Rough figures, taken from calculations and perturbed at random

approximate HSE06 run on monoclinic HfO2, scandium at a hafnium site next to titanium replacing a hafnium atom finished: binding energy with pair and constituents neutral = -0.53 eV
approximate HSE06 run on diamond cubic Si (Fd-3m), Au at a Si site next to a Cr_i interstitial finished: thermodynamic charge transition level (0/-1) from the valence band = 1.29 eV
approximate HSE06 run on θ-Al2O3, vacancy of Al next to interstitial H (remark: v_Al(-3) may not be converged) finished: binding energy at E_F = mid-gap = 3.11 eV